# Estimates from a network trained on simulations for real and hypothetical materials (not first-principles results)

Compound; Space group; Method; Direct absorption at 589 nm [per μm]
CeSi3N5; P2_12_12_1; ML-r2SCAN shifted to the HSE06 gap; 0.0
Te17H13N3O2S; P-1; ML-r2SCAN+rVV10 shifted to the HSE06 gap; 21.7
Bi12Sc4SrBa3S28; P-4b2; ML-r2SCAN+rVV10 shifted to the HSE06 gap; 0.4
C4H10INO3; P21; ML-r2SCAN+rVV10 shifted to the HSE06 gap; 0.0
MoMg2CaN4; P2_1/m; ML-r2SCAN shifted to the HSE06 gap; 0.0
C11H11ClN2O6S; P-1; ML-r2SCAN+rVV10 shifted to the HSE06 gap; 0.0
NiKH3; P6_3/mmc; ML-r2SCAN shifted to the HSE06 gap; 0.0
MgCaRb2Cl6; R3; ML-r2SCAN shifted to the HSE06 gap with spin–orbit coupling; 0.0
PaGaRaO5; C2/c; ML-r2SCAN shifted to the HSE06 gap with spin–orbit coupling; 0.0
UPbO5; C2/c; ML-r2SCAN shifted to the HSE06 gap; 0.0
C6H14ClSO3Zn; P-1; ML-r2SCAN+rVV10 shifted to the HSE06 gap; 0.0
TlRb3Cl4; I4/mmm; ML-r2SCAN+rVV10 shifted to the HSE06 gap; 0.0
ZnBeS2; Pmc21; ML-r2SCAN shifted to the HSE06 gap; 0.0
B16H9N3O2; Cc; ML-r2SCAN+rVV10 shifted to the HSE06 gap; 0.0
InHgKSe3; P2_1/c; ML-r2SCAN+rVV10 shifted to the HSE06 gap; 0.6
Ba2HoTaO6; C2/m; ML-r2SCAN shifted to the HSE06 gap; 0.0
NpCrNa2Te4; P2/m; ML-r2SCAN+rVV10 shifted to the HSE06 gap; 16.6
KBe2MoF8; R-3; ML-r2SCAN+U shifted to the HSE06 gap; 0.0
Gd2SiI2; P-3m1; ML-r2SCAN+rVV10 shifted to the HSE06 gap; 21.7
PaTl5I3Br5; C2/m; ML-r2SCAN+rVV10 shifted to the HSE06 gap; 0.0
NbLi6Sr3SbO11; Pmma; ML-r2SCAN shifted to the HSE06 gap; 0.0
Fe2Ni2O5; Pnna; ML-r2SCAN+U shifted to the HSE06 gap; 0.0
C7H8FN; P2_12_12_1; ML-r2SCAN+rVV10 shifted to the HSE06 gap; 0.0
MoBe3La2N6; R3c; ML-r2SCAN shifted to the HSE06 gap; 0.0
C14H12AcClN2O2; C2/m; ML-r2SCAN+rVV10 shifted to the HSE06 gap; 0.0
MoLaN3; R3m; ML-r2SCAN shifted to the HSE06 gap; 0.0
Mn3PtMgO8; Cm; ML-r2SCAN+U shifted to the HSE06 gap; 0.1
C12H10Cl3N2Sb; P-1; ML-r2SCAN+rVV10 shifted to the HSE06 gap; 0.0
BiKTe2; R-3m; ML-r2SCAN+rVV10 shifted to the HSE06 gap; 6.3
Ba3S2At2; C2/m; ML-r2SCAN shifted to the HSE06 gap with spin–orbit coupling; 0.0
LiBa2AgP2; P-6m2; ML-r2SCAN+rVV10 shifted to the HSE06 gap; 9.5
In5Ba2P5; Pnma; ML-r2SCAN+rVV10 shifted to the HSE06 gap; 9.4